# Predictions of a model fitted to DFT for real and hypothetical materials

## AlN (10-10)/Nb5Ge3 (110) interface
ML-r²SCAN+rVV10 results
shortest nearest-neighbor distance across the interface: 2.13 Å

## MnF2 (101)/HgCdO2 (11-1) interface
ML-r²SCAN+rVV10 results
shortest nearest-neighbor distance across the interface: 2.10 Å

## HgF2 (111)/V (100) interface
ML-r²SCAN+rVV10 results
shortest nearest-neighbor distance across the interface: 1.95 Å

## P6/mmm CoSn(10-10) on F-43m AlSb(100), fit 2
ML-r²SCAN+rVV10 results
shortest nearest-neighbor distance across the interface: 2.33 Å

## Cr2AlC (0001)/TmTl (110) interface, lattice match 2
ML-r²SCAN+rVV10 results
shortest nearest-neighbor distance across the interface: 2.69 Å

## SrO (100)/WS2 (0001) interface
ML-r²SCAN+rVV10 results
shortest nearest-neighbor distance across the interface: 3.23 Å

## LaBr3 (10-10)/YOF (01-12) interface, lattice match 2
ML-r²SCAN+rVV10 results
shortest nearest-neighbor distance across the interface: 2.70 Å

## ferroelectric orthorhombic ZrO2 (100)/SnNb2O6 (001) interface
ML-r²SCAN+rVV10 results
shortest nearest-neighbor distance across the interface: 1.98 Å

## Pm-3m CuAu3(110) on F-43m LiZnN(110)
ML-r²SCAN+rVV10 results
shortest nearest-neighbor distance across the interface: 2.00 Å

## TbHg (110)/GaSb (100) interface, lattice match 2
ML-r²SCAN+rVV10 results
shortest nearest-neighbor distance across the interface: 2.80 Å

## Sn (100)/In2O3 (100) interface
ML-r²SCAN+rVV10 results
shortest nearest-neighbor distance across the interface: 2.02 Å

## NaCl (110)/rhombohedral Al2O3 (01-12) interface
ML-r²SCAN+rVV10 results
shortest nearest-neighbor distance across the interface: 2.28 Å

## P21 HfZrO4(001) [ferroelectric hafnia (100)] on P-421m AgYTe2(100)
ML-r²SCAN+rVV10 results
shortest nearest-neighbor distance across the interface: 2.19 Å

## ScB12 (110)/Na (110) interface, lattice match 2
ML-r²SCAN+rVV10 results
shortest nearest-neighbor distance across the interface: 2.49 Å

## CaAgP (10-10)/TiO2 (101) [P4_2/mnm] interface
ML-r²SCAN+rVV10 results
shortest nearest-neighbor distance across the interface: 2.22 Å

## ScRh3 (100)/TiSi2 (010) [Fddd] interface
ML-r²SCAN+rVV10 results
shortest nearest-neighbor distance across the interface: 2.25 Å

## NbIr3 (110)/CaAgAs (10-10) interface, lattice match 2
ML-r²SCAN+rVV10 results
shortest nearest-neighbor distance across the interface: 2.49 Å

## Bi2O2Se (103)/Tm2O2S (0001) interface
ML-r²SCAN+rVV10 results
shortest nearest-neighbor distance across the interface: 2.25 Å

## PaN (110)/CuGaS2 (101) interface
ML-r²SCAN+rVV10 results
shortest nearest-neighbor distance across the interface: 2.43 Å

## K2Te (110)/tetragonal PbTiO3 (100) interface, lattice match 2
ML-r²SCAN+rVV10 results
shortest nearest-neighbor distance across the interface: 2.67 Å

## ZrS (001)/YOF (0001) interface
ML-r²SCAN+rVV10 results
shortest nearest-neighbor distance across the interface: 2.41 Å

## NaMgF3 (001)/ScTaO4 (010) interface
ML-r²SCAN+rVV10 results
shortest nearest-neighbor distance across the interface: 2.06 Å

## TaS2 (0001)/AuSn (0001) interface
ML-r²SCAN+rVV10 results
shortest nearest-neighbor distance across the interface: 2.46 Å

## CuAl2 (110)/hexagonal La (0001) interface
ML-r²SCAN+rVV10 results
shortest nearest-neighbor distance across the interface: 2.89 Å